Surrogate-model predictions

polar orthorhombic HfO2 [Pca2_1], complex formed by substitutional Sn on the Hf site and substitutional W on the Hf site (Sn(Hf)–W(Hf)) by ML-hybrid DFT (HSE06) => association energy (positive means attraction) for Fermi level at the host's own trapped hole's level 0.21 eV
4H-SiC [P63mc], B on C's site next to Na on Si's site by surrogate hybrid DFT (HSE06) (remark: shallow levels aren't counted) => acceptor ionization energy (0/1-) 1.29 eV